Neural-network predictions for real and hypothetical materials (not calculations)

When the V-terminated cubic perovskite-type SrVO3(001)/lead(111) interface is calculated with ML-r2SCAN+rVV10 (remark: this method failed a lab check), the ideal work of separation (W_sep) is 0.6 J/m². We ran ML-r2SCAN+rVV10 on the K2NiF4-type strontium orthotitanate (001)/gold(111) interface (remark: this method failed a lab check) and found that its ideal work of separation (W_sep) is 0.8 J/m². We ran ML-r2SCAN+rVV10 on TiN(001) on IrSi(010) (MnP structure) (remark: this method failed a lab check) and found that its ideal work of separation (W_sep) is 2.1 J/m². We ran ML-r2SCAN+rVV10 on the FeB-type hafnium monosilicide (111)/aluminum(111) interface (remark: this method failed a lab check) and found that its ideal work of separation (W_sep) is 2.4 J/m². When the MnP-type platinum silicide (011)/tungsten(110) interface is calculated with ML-r2SCAN+rVV10 (remark: this method failed a lab check), the ideal work of separation (W_sep) is 3.8 J/m². We ran ML-r2SCAN+rVV10 on the calcite-type calcium carbonate (10−14)/antimony(0001) interface (remark: this method failed a lab check) and found that its ideal work of separation (W_sep) is 0.3 J/m². We ran ML-r2SCAN+rVV10 on the Pt-terminated delafossite-type PtCoO2(0001)/antimony(0001) interface (remark: this method failed a lab check) and found that its ideal work of separation (W_sep) is 3.1 J/m². When the Sr-terminated orthorhombic perovskite-type strontium hafnate (010)/potassium(110) interface is calculated with ML-r2SCAN+rVV10 (remark: this method failed a lab check), the ideal work of separation (W_sep) is 0.4 J/m².